ML estimates for known or invented materials

ML-r²SCAN gives MgBe2Ti4N6 [P-31m] a cohesive energy of the solid of 6.0 eV atom⁻¹.
ML-r²SCAN gives Ti4CrSi3 [I4/mcm] a maximum sphere-projected spin moment of 1.9 μ_B.